Al0.875Ga0.125As0.0625Sb0.9375/InAs0.75P0.25 heterostructure, strained to MgS0.6875Se0.3125 (110); ML-HSE06+SOC (remark: this method failed a lab check); electron barrier from the first layer into the second: -0.51 eV
GaAs0.875P0.125/Al0.625Ga0.375As0.5625P0.4375 on AlAs0.0625P0.9375(001); ML-HSE06+SOC (remark: this method failed a lab check); electron barrier from the first layer into the second: -0.28 eV
Si0.71875Ge0.28125/Si0.375Ge0.625 heterostructure, strained to Ge (001); ML-HSE06+SOC (remark: this method failed a lab check); electron barrier from the first layer into the second: 0.33 eV
GaAs0.8125Sb0.1875/Zn0.4375Cd0.5625S on GaAs(110); ML-HSE06+SOC (remark: this method failed a lab check); electron barrier from the first layer into the second: -0.33 eV
In0.375Ga0.625As/Zn0.4375Cd0.1875Mg0.375S0.375Se0.625 heterostructure, strained to InP (110); ML-HSE06+SOC (remark: this method failed a lab check); electron barrier from the first layer into the second: 0.52 eV
Al0.375Ga0.625P/In0.125Al0.25Ga0.625P heterostructure, strained to AlAs0.5625Sb0.4375 (001); ML-HSE06+SOC (remark: this method failed a lab check); electron barrier from the first layer into the second: 0.12 eV
Zn0.5Mg0.5Se/ZnSe0.875Te0.125 heterostructure, strained to GaAs (110); ML-HSE06+SOC (remark: this method failed a lab check); electron barrier from the first layer into the second: -0.17 eV
InP/GaAs0.0625Sb0.9375 on InP(110); ML-HSE06+SOC (remark: this method failed a lab check); electron barrier from the first layer into the second: 0.39 eV
Al0.4375Ga0.5625As/In0.375Al0.0625Ga0.5625As0.125P0.875 on Ge(110); ML-HSE06+SOC (remark: this method failed a lab check); electron barrier from the first layer into the second: -0.15 eV
AlAs0.5Sb0.5/In0.4375Al0.5625As0.5P0.5 heterostructure, strained to InP (001); ML-HSE06+SOC (remark: this method failed a lab check); electron barrier from the first layer into the second: -0.17 eV
ZnSe0.4375Te0.5625/Zn0.75Cd0.25Se0.1875Te0.8125 heterostructure, strained to InP (001); ML-HSE06+SOC (remark: this method failed a lab check); electron barrier from the first layer into the second: 0.01 eV
Si0.96875Sn0.03125/Si0.65625Ge0.34375 on GaAs(110); ML-HSE06+SOC (remark: this method failed a lab check); electron barrier from the first layer into the second: 0.17 eV
In0.25Ga0.75N/Mg0.3125Zn0.6875O heterostructure, strained to Al0.375Ga0.625N (10−10); ML-HSE06+SOC (remark: this method failed a lab check); electron barrier from the first layer into the second: 0.66 eV
Al0.875Ga0.125As0.1875P0.6875Sb0.125/GaAs0.9375P0.0625 heterostructure, strained to GaP (001); ML-HSE06+SOC (remark: this method failed a lab check); electron barrier from the first layer into the second: 0.53 eV
Zn0.3125Cd0.6875Te/Hg0.5625Cd0.4375Te on CdTe(001); ML-HSE06+SOC (remark: this method failed a lab check); electron barrier from the first layer into the second: -0.76 eV
GaAs0.875P0.125/In0.875Al0.125P heterostructure, strained to Ge (110); ML-HSE06+SOC (remark: this method failed a lab check); electron barrier from the first layer into the second: -0.02 eV